Formula; Symmetry; Method; Birefringence δ
double perovskite Ca2SbInO6; -; ML-HSE06; 0.014
Al4Fe3O9; P321; ML-r²SCAN+U and HSE06; 0.019
LaGdCuPbO6; P1; ML-HSE06, on the structure from r²SCAN+U, of the electrons alone, at long wavelengths; 0.107
KNbO2F2; P21/m; ML-HSE06; 0.339